Estimates for ideal, clean interfaces

Within surrogate r2SCAN+rVV10, Mn2Au(001) grown on HoTe(100) is found to have a work of separation W_sep of 1.76 J/m^2.
Pd3Sn(111) grown on tetragonal MoO2(101) was studied in surrogate r2SCAN+rVV10, where its work of separation W_sep equals 1.9 J/m^2.
Within surrogate r2SCAN+rVV10, TaAs2(20-1) grown on Co2MnGa(110) is found to have a work of separation W_sep of 2.73 J/m^2.
Within surrogate r2SCAN+rVV10, ZnO2H2(001) grown on ferroelectric orthorhombic HfO2(110) is found to have a work of separation W_sep of 1.96 J/m^2.
Pd4S(100) grown on LaCd(110) was studied in surrogate r2SCAN+rVV10, where its work of separation W_sep equals 3.52 J/m^2.
La(111) on a KCl(110) substrate was studied in surrogate r2SCAN+rVV10 (remark: this method failed a lab check: a work of adhesion's change between two substrates), where its work of separation W_sep equals 0.66 J/m^2.
Within surrogate r2SCAN+rVV10, Na(110) on a Si-terminated V3Si(111) substrate (remark: this method has passed no lab check, and failed one on pairs that react) is found to have a work of separation W_sep of 1.27 J/m^2.
Ca(111) grown on SrCO3(001) was studied in surrogate r2SCAN+rVV10 (remark: this method failed a lab check: work of separation), where its work of separation W_sep equals 0.68 J/m^2.
Within surrogate r2SCAN+rVV10, ZrTe(10-11) grown on B6P(10-11) (remark: this method failed a lab check: work of separation) is found to have a work of separation W_sep of 3.1 J/m^2.
RuB2(100) grown on Cu(110) was studied in surrogate r2SCAN+rVV10, where its work of separation W_sep equals 3.52 J/m^2.
I4/mcm Hf2Si(101) on P-3m1 PtSe2(0001) was studied in surrogate r2SCAN+rVV10, where its work of separation W_sep equals 1.76 J/m^2.
Pnma PtSi(101) on P-62m CaAgAs(10-10) was studied in surrogate r2SCAN+rVV10 (remark: this method failed a lab check: work of separation), where its work of separation W_sep equals 2.06 J/m^2.
Tm(0001) grown on Mo2C(010) was studied in surrogate r2SCAN+rVV10, where its work of separation W_sep equals 4.15 J/m^2.
Within surrogate r2SCAN+rVV10, BaMg2Bi2(0001) grown on Ge4As2Te7(0001) is found to have a work of separation W_sep of 0.46 J/m^2.
Within surrogate r2SCAN+rVV10, FePt(001) grown on MoSi2(110) is found to have a work of separation W_sep of 4.43 J/m^2.
Ag(110) grown on Pd4S(001) was studied in surrogate r2SCAN+rVV10, where its work of separation W_sep equals 2.63 J/m^2.
Ca(001) on an YTaO4(010) substrate was studied in surrogate r2SCAN+rVV10 (remark: this method failed a lab check: a work of adhesion's change between two substrates), where its work of separation W_sep equals 1.05 J/m^2.
Ag(100) grown on ZrAl3(101) was studied in surrogate r2SCAN+rVV10, where its work of separation W_sep equals 2.39 J/m^2.
Within surrogate r2SCAN+rVV10, P63/mmc Ti(10-10) on F-43m YPtSb(100) (remark: this method failed a lab check: work of separation) is found to have a work of separation W_sep of 3.23 J/m^2.
Within surrogate r2SCAN+rVV10, W2C(010) grown on FeNi(001) is found to have a work of separation W_sep of 5.1 J/m^2.
Within surrogate r2SCAN+rVV10, TmAu(100) grown on Ba3SnO(100) is found to have a work of separation W_sep of 1.73 J/m^2.
Within surrogate r2SCAN+rVV10, P63/mmc Ho(0001) on P3221 SiO2(10-10) (remark: this method failed a lab check: work of separation) is found to have a work of separation W_sep of 3.47 J/m^2.
Pd2Si(11-21) grown on Cu3Sn(100) was studied in surrogate r2SCAN+rVV10, where its work of separation W_sep equals 2.55 J/m^2.
P63/mmc NiSb(10-11) on Fm-3m VN(100) was studied in surrogate r2SCAN+rVV10, where its work of separation W_sep equals 2.25 J/m^2.
Within surrogate r2SCAN+rVV10, Fm-3m Ca(111) on P6/mmm ThNi2(0001) is found to have a work of separation W_sep of 3.07 J/m^2.
Fm-3m ZrC(100) on P63/mcm Sc5Si3(0001) was studied in surrogate r2SCAN+rVV10, where its work of separation W_sep equals 2.04 J/m^2.
P63/mmc Ru(10-10) on P42/mnm CoGa3(111) was studied in surrogate r2SCAN+rVV10, where its work of separation W_sep equals 3.85 J/m^2.
LuMg(100) grown on Ni2Si(001) was studied in surrogate r2SCAN+rVV10, where its work of separation W_sep equals 4.27 J/m^2.
CaGeN2(001) grown on Cu2ZnSnS4(001) was studied in surrogate r2SCAN+rVV10, where its work of separation W_sep equals 1.52 J/m^2.
Within surrogate r2SCAN+rVV10, TeO3(01-12) grown on GdGaO3(110) is found to have a work of separation W_sep of 2.98 J/m^2.
Within surrogate r2SCAN+rVV10, P213 FeSi(110) on Fm-3m Li2Te(110) is found to have a work of separation W_sep of 1.18 J/m^2.
Ga(010) on a Na2O(110) substrate was studied in surrogate r2SCAN+rVV10 (remark: this method failed a lab check: a work of adhesion's change between two substrates), where its work of separation W_sep equals 1.21 J/m^2.